Estimates from a network trained on simulations for known or invented materials (not simulated directly):

With ML-r²SCAN+rVV10 shifted to the HSE06 gap, we obtain for orthorhombic BaI2 (Pbca, No. 61) an estimated absorption onset relative to the band gap of 0.301 eV.
With ML-r²SCAN shifted to the HSE06 gap, we obtain for orthorhombic Na3LuZr3F12 (Cmcm, No. 63) an estimated absorption onset relative to the band gap of 0.111 eV.
With ML-r²SCAN+rVV10 shifted to the HSE06 gap, we obtain for cubic Fr2TlScCl6 (Fm-3m, No. 225) an estimated absorption onset relative to the band gap of 0.116 eV.
Calculations on monoclinic Ba12Sr2Al3Sb3Ru2O30 (Cc, No. 9) with ML-r²SCAN shifted to the HSE06 gap yield an estimated absorption onset relative to the band gap of 0.143 eV.
With ML-r²SCAN+rVV10 shifted to the HSE06 gap, we obtain for triclinic C18H8F6N2 (P-1, No. 2) an estimated absorption onset relative to the band gap of 0.075 eV.
With ML-r²SCAN+U shifted to the HSE06 gap, we obtain for Te12O13 (P1) an estimated absorption onset relative to the band gap of 0.129 eV.
Calculations on tetragonal LiGaS2 (I-42d, No. 122) with ML-r²SCAN+rVV10 shifted to the HSE06 gap yield an estimated absorption onset relative to the band gap of 0.112 eV.
With ML-r²SCAN+rVV10 shifted to the HSE06 gap, we obtain for monoclinic Rb2NpPbTe4 (P2/m, No. 10) an estimated absorption onset relative to the band gap of 0.269 eV.
With ML-r²SCAN+rVV10 shifted to the HSE06 gap, we obtain for triclinic C9H16ClNiIO8 (P-1, No. 2) an estimated absorption onset relative to the band gap of 0.095 eV.
With ML-r²SCAN shifted to the HSE06 gap, we obtain for rhombohedral Li4BaAs2 (R-3m, No. 166) an estimated absorption onset relative to the band gap of 0.702 eV.
With ML-r²SCAN+rVV10 shifted to the HSE06 gap, we obtain for Li2PaBr6 (P-31m) an estimated absorption onset relative to the band gap of 0.861 eV.
Calculations on C12H8Br2PbN2 (C2/c) with ML-r²SCAN+rVV10 shifted to the HSE06 gap yield an estimated absorption onset relative to the band gap of 0.113 eV.
With ML-r²SCAN shifted to the HSE06 gap, we obtain for Nd3CoGaSe7 (P63) (remark: 4f levels left out) an estimated absorption onset relative to the band gap of 0.126 eV.
Calculations on RbNa3Pa4O12 (Im-3) with ML-r²SCAN shifted to the HSE06 gap yield an estimated absorption onset relative to the band gap of 0.610 eV.
Calculations on monoclinic Sr3FeO4 (Cm, No. 8) with ML-r²SCAN+U shifted to the HSE06 gap yield an estimated absorption onset relative to the band gap of 0.225 eV.
Calculations on Ga4Sb3As (I-42m) with ML-r²SCAN+rVV10 shifted to the HSE06 gap yield an estimated absorption onset relative to the band gap of 0.076 eV.